crystal; symmetry; method; max. atomic moment [Bohr magnetons]
Ba13Mn9Cr2O38; I-4m2; ML-r2SCAN+U; 2.52